Estimates for ideal, clean interfaces

At the ML-r2SCAN+rVV10 level, SrF<sub>2</sub> (111) with a CdAs<sub>2</sub>O<sub>6</sub> (10-10) overlayer shows a separation work of 0.64 J/m².
According to ML-r2SCAN+rVV10, MnF<sub>2</sub> (110) with a HgF<sub>2</sub> (110) overlayer has a separation work of 0.83 J/m².
According to ML-r2SCAN+rVV10, HfC (100) with a Nb<sub>3</sub>S<sub>4</sub> (10-10) overlayer has a separation work of 1.78 J/m².
According to ML-r2SCAN+rVV10, Ba<sub>2</sub>OTe (001) with a KSmS<sub>2</sub> (0001) overlayer has a separation work of 0.24 J/m².